Machine-learning estimates, not calculations

At the ML-estimated r2SCAN+rVV10 level, R32 Ni3Se2(10-11) on Pa-3 PdAs2(100) shows an interfacial work of separation of 1.58 J/m2.
At the ML-estimated r2SCAN+rVV10 level, P6₃/m Sr₃GaN₃(0001)/Fm-3m CeO₂(111) shows an interfacial work of separation of 1.11 J/m2.
According to ML-estimated r2SCAN+rVV10, AgMg(110) on a baddeleyite-type HfO₂(−111) substrate (remark: this method failed a lab check: a work of adhesion's change between two substrates) has an interfacial work of separation of 0.86 J/m2.
At the ML-estimated r2SCAN+rVV10 level, Cu₃Au(111) on a LiCl(110) substrate (remark: this method failed a lab check: a work of adhesion's change between two substrates) shows an interfacial work of separation of 0.44 J/m2.
According to ML-estimated r2SCAN+rVV10, P6₃/mmc InGaO₃(0001)/Fdd2 PdF₄(110) has an interfacial work of separation of 1.93 J/m2.
At the ML-estimated r2SCAN+rVV10 level, P-6m2 TaN(10-10)/Pm-3m SrMg(110) shows an interfacial work of separation of 1.93 J/m2.
According to ML-estimated r2SCAN+rVV10, P6₃/mmc Ti₃Al(10-10)/I-42m Ag₂BaGeS₄(110) (remark: this method failed a lab check: work of separation) has an interfacial work of separation of 2.52 J/m2.
At the ML-estimated r2SCAN+rVV10 level, Cmcm ZrSi₂(001)/Fm-3m ThP(100) shows an interfacial work of separation of 1.54 J/m2.
According to ML-estimated r2SCAN+rVV10, Fd-3m LaRh2(100) on Cmcm ZrSi(010) has an interfacial work of separation of 3.72 J/m2.
According to ML-estimated r2SCAN+rVV10, Cmcm InI(001)/R-3m YOF(0001) has an interfacial work of separation of 0.26 J/m2.
According to ML-estimated r2SCAN+rVV10, Fm-3m AcH2(111) on R-3m PdCoO2(0001) has an interfacial work of separation of 4.77 J/m2.
At the ML-estimated r2SCAN+rVV10 level, Pnma Sr₃SiO(010)/Fm-3m KI(100) shows an interfacial work of separation of 0.45 J/m2.
At the ML-estimated r2SCAN+rVV10 level, Pm-3m YbIn(111)/Fm-3m TaC(100) shows an interfacial work of separation of 1.81 J/m2.
At the ML-estimated r2SCAN+rVV10 level, Fm-3m Co₂FeSi(110)/P-6m2 WC(10-10) shows an interfacial work of separation of 4.23 J/m2.
According to ML-estimated r2SCAN+rVV10, P63/mmc Ti2AlC(0001) on Pm-3n V3Si(111) has an interfacial work of separation of 3.91 J/m2.
At the ML-estimated r2SCAN+rVV10 level, I4/mmm MoSi2(110) on P63/mmc BaAgP(11-20) (remark: this method failed a lab check: work of separation) shows an interfacial work of separation of 1.69 J/m2.
According to ML-estimated r2SCAN+rVV10, P6₃/mmc Ti₃AlC₂(0001)/Pm-3m YMg(111) has an interfacial work of separation of 2.84 J/m2.
At the ML-estimated r2SCAN+rVV10 level, Pnma PdGe(101)/P-62m CaAgAs(10-10) (remark: this method failed a lab check: work of separation) shows an interfacial work of separation of 1.77 J/m2.
At the ML-estimated r2SCAN+rVV10 level, I-42d AgInSe₂(110)/Fm-3m Xe(100) shows an interfacial work of separation of 0.17 J/m2.
According to ML-estimated r2SCAN+rVV10, F-43m CuCl(100)/Fm-3m ZrO₂(110) has an interfacial work of separation of 0.86 J/m2.
According to ML-estimated r2SCAN+rVV10, Ir(111) on a ReO₃(110) substrate (remark: this method has passed no lab check, and failed one on pairs that react) has an interfacial work of separation of 0.91 J/m2.
According to ML-estimated r2SCAN+rVV10, F-43m AlP(111)A on Fm-3m Be2C(111) has an interfacial work of separation of 0.81 J/m2.
According to ML-estimated r2SCAN+rVV10, Sr(111) on a graphite-type C(0001) substrate (remark: this method failed its lab check) has an interfacial work of separation of 0.68 J/m2.
At the ML-estimated r2SCAN+rVV10 level, Cmcm Nb2B3(010) on Cmcm CaTi2O4(021) shows an interfacial work of separation of 3.47 J/m2.
At the ML-estimated r2SCAN+rVV10 level, Fm-3m Li₂S(110)/Fd-3m ZnGa₂O₄(110) shows an interfacial work of separation of 1.28 J/m2.
At the ML-estimated r2SCAN+rVV10 level, I4/mcm Mo₅Si₃(110)/Pm-3m ScAl₃(110) shows an interfacial work of separation of 3.06 J/m2.
According to ML-estimated r2SCAN+rVV10, P4₂/mnm TiO₂(100)/P4₂/mnm FeGa₃(101) has an interfacial work of separation of 1.17 J/m2.
According to ML-estimated r2SCAN+rVV10, Pm-3n Mo3Ga(110) on P42/mnm V8N(100) has an interfacial work of separation of 5.72 J/m2.
At the ML-estimated r2SCAN+rVV10 level, F-43m InP(110) on R-3c Al2O3(0001) shows an interfacial work of separation of 0.8 J/m2.
According to ML-estimated r2SCAN+rVV10, Pm-3m TmMg(110)/Fm-3m Pd(110) has an interfacial work of separation of 4.65 J/m2.
According to ML-estimated r2SCAN+rVV10, Pm-3m LaB₆(111)/R-3m B₁₃C₂(01-12) has an interfacial work of separation of 2.92 J/m2.
According to ML-estimated r2SCAN+rVV10, P-3m1 PtSe₂(0001)/P6₃mc ZnS(0001)B (remark: this method failed a lab check: work of separation) has an interfacial work of separation of 0.31 J/m2.